According to ML-r²SCAN, SrPdF6 in R-3 has an ionic dielectric constant ε_ion of 3.02. At the ML-r²SCAN+U level, CsAg2Mn(PO4)2 in C2/m shows a conduction-band density-of-states effective mass of 7.2 m_e. According to ML-r²SCAN, the (103) face of Sr3Zr2O7 in I4/mmm has an average surface stress (fxx + fyy)/2 (positive in tension) of 1.11 N/m. At the ML-r²SCAN+rVV10 level, GeSnTe3 in R3m shows a transverse contraction ratio of 0.350. At the ML-r²SCAN level, Sr4Fe3Cu in P4/mmm shows a magnetic moment per atom of 0.019 Bohr magnetons per atom. At the ML-r²SCAN+rVV10 and r²SCAN level, ZnGe3Se4 in Pm shows a maximum d33 over all directions of 11.9 pC/N. According to ML-r²SCAN, MnCo2Fe in P4/mmm has a resistivity × MFP along the best axis of 12.2 ×10⁻¹⁶ Ω m². At the ML-r²SCAN+rVV10 shifted to the HSE06 gap level, C6H14Mn2Bi2O10P2 in P21/c shows a refractive-index anisotropy at 589 nm of 0.050.